## Bi₄Ge₃O₁₂ [#220], Bi-site Sn (Sn(Bi))
ML-DFT-HSE06 results
remark: further charges may be stable
(+1/0) donor level above the valence band: 2.2 eV

## ordered AgInTe₀.₅Se₁.₅ [#5], Se-site I (I(Se))
ML-DFT-HSE06 results
remark: further charges may be stable
(+1/0) donor level above the valence band: 0.9 eV

## ZrSrGeO₅ [#15], neutral O vacancy defect (v(O)), O-rich
ML-DFT-HSE06 results
formation energy E_f: 4.0 eV

## amorphous Se-Ge-Sb-P (21 at.% Ge, 17 at.% Sb and 5 at.% P, balance Se)
ML-r2SCAN+rVV10 results
remark: a learned potential made the glass
Young's modulus: 20 GPa

## Mg₆Te₃As₂P₄ [#5]
ML-r2SCAN and r2SCAN+rVV10 results
static relative permittivity: 11

## interface of La₀.₅Y₀.₅LuO₃ with LaScO₃ (substrate: Ba₀.₅Pb₀.₅ZrO₃(001))
an ML model of a dielectric-dependent hybrid+SOC results
remark: this method failed a lab check
ΔE_v (first layer relative to the second layer): 0.3 eV

## Ni₂In/diamond(001)
ML-r2SCAN with HSE06 band edges results
remark: this method failed a lab check
Schottky barrier to the conduction band: 4.3 eV

## CrInS₂ [#8]
ML-r2SCAN+rVV10 results
effective mass (holes): 0.7 m_e